{"formula": "Li₂ZnSi₄GeS₁₀O₂", "sg": "Pc, No. 7", "xc": "ML-r²SCAN", "ZPE [meV/atom]": 58.9}
{"formula": "Ba3C5N6", "sg": "Imm2", "xc": "ML-r²SCAN", "ZPE [meV/atom]": 94}
{"formula": "Ti7Co2B2O3", "sg": "Immm", "xc": "ML-r²SCAN", "ZPE [meV/atom]": 61.0}
{"formula": "ZnInSbS", "sg": "R3m, No. 160", "xc": "ML-r2SCAN+rVV10", "ZPE [meV/atom]": 27.6}
{"formula": "CaYAuRb₃", "sg": "Pm3̄, No. 200", "xc": "ML-r2SCAN+rVV10", "ZPE [meV/atom]": 13.8}
{"formula": "cesium tin(IV) chloride", "sg": "Fm3̄m, No. 225", "xc": "ML-r2SCAN+rVV10", "ZPE [meV/atom]": 26.0}
{"formula": "Y3Au3Sb4", "sg": "I-43d", "xc": "ML-r²SCAN", "ZPE [meV/atom]": 20.3}
{"formula": "BiTl₃(BO₃)₄", "sg": "R32, No. 155", "xc": "ML-r²SCAN", "ZPE [meV/atom]": 88}